These calculated values have been blurred a little, so none is exact.

The approximate r2SCAN (VASP, relaxed, spin orbit: False) value of the segregation energy relative to the bulk for a-Ni₀.₅₀Si₀.₅₀/Si (contact sample 4, dopant: In_Si, plane 3, site 3, NN: 4 Si) is -0.53 eV.
Next is Ag(Zn)-Mg(Zn) in wurtzite zinc oxide, where approximate HSE06 puts the association energy (neutral pair from neutral constituents, positive means attraction) at about -0.45 eV.
The table lists the approximate r2SCAN+rVV10 work of separation for a film of Fm-3m cadmium oxide (100) on Immm Li₂PdO₂ (001) as 0.8 J/m^2.
Evaluating the work of separation for P63/mmc InSe(0001) on Fm-3m HfO2(111) with approximate r2SCAN+rVV10 gives 0.36 J/m^2.
The approximate HSE06 functional places the association energy (neutral pair from neutral constituents, positive means attraction) for V(O)-Hᵢ in cubic cuprous oxide (Pn-3m, cubic) at 0.82 eV.
For F(O)-Hᵢ in antiferrodistortive strontium titanate (remark: sensitive to the host's soft mode; the perfect host can distort, which the reference lacks), the association energy (neutral pair from neutral constituents, positive means attraction) at the approximate HSE06 level of theory is -0.39 eV.
The approximate r2SCAN data give the migration barrier in the (0 0 1) plane for Fe migration by the interstitial mechanism in BeO (P63mc, wurtzite, charge 0, unpaired electrons: 2) as 0.45 eV.
For Sb(Si)-V(Si) in diamond cubic silicon (Fd-3m, cubic), the association energy (E_F = E_v + E_g/2, positive means attraction) at the approximate HSE06 level of theory is about 1.12 eV.
In the approximate r2SCAN (VASP, relaxed) description of the As-doped a-Ti₀.₃₃(Si,Ge)0.67/Si₀.₅Ge₀.₅ interface (sample 4, dopant on Si site 3 in layer 1, coordination 2 Ti + 2 Ge + 2 Si), the change in electron Schottky barrier height is about -0.12 eV.
In the case of Cl(O)-Y(Al) in α-alumina (R-3c, rhombohedral) (remark: the host may rearrange around Cl_O–Y_Al(-1)), the transition level ε(+/-) measured from the VBM from approximate PBE0 is 8.47 eV.
[approximate r2SCAN] The E_b(sol–vac) (attraction positive) for tungsten-vacancy-assisted migration of tungsten-site gold in cubic tungsten (Im-3m, cubic, bcc) is about 0.9 eV.
Our approximate HSE06 estimate of the association energy (neutral pair from neutral constituents, positive means attraction) for a vacancy of C next to interstitial H in 4H-SiC (P63mc) is 3.3 eV.
If approximate HSE06 is used for Cd replacing Al or Ga at the interface of Al₀.₂₅Ga₀.₇₅N grown on GaN(0001) (2.85×10¹⁴ per cm²), the resulting energy to transfer the dopant from the Al₀.₂₅Ga₀.₇₅N interior to the interface is 0.0 eV.
Checked the approximate HSE06 association energy (neutral pair from neutral constituents, positive means attraction) for Al(Ti)-Nb(Ti) in antiferrodistortive strontium titanate (remark: sensitive to the host's soft mode; the perfect host can distort, which the reference lacks) and got 2.85 eV.
The table lists the approximate HSE06 association energy (neutral pair from neutral constituents, positive means attraction) for Be(Al)-Te(As) in zinc-blende aluminum arsenide (F-43m, cubic) as about 2.7 eV.
The association energy (Sn(Si)⁰ + Fᵢ⁻ ⇌ (Sn(Si)–Fᵢ)⁻, positive means attraction) that approximate PBE0 assigns to Sn(Si)-Fᵢ in low quartz (silica) (remark: Sn_Si–F_i can rearrange into a lower defect; F_i can rearrange into a lower defect) is about 1.0 eV.
The approximate HSE06 data give the transition level ε(0/3-) measured from the VBM for F on O's site next to Zr on Hf's site in HfO2 (Pca21) (remark: some electrons of F_O–Zr_Hf(-3) may be the host's own) as 5.6 eV.
For arsenic interstitial migration in monoclinic zirconia (P2₁/c, monoclinic, monoclinic, -1 charge state), the migration barrier in the (1 0 0) plane at the approximate r2SCAN level of theory is about 1.16 eV.
